compound, space group, system, theory, heat of solution from its element [eV]
cubic zirconium, Im-3m, dilute solid solution of tungsten, ML-r2SCAN meta-GGA, 1.18